orthorhombic Cu2BeSiZn4 (Pmn21); ML-r²SCAN; G-modulus 53 GPa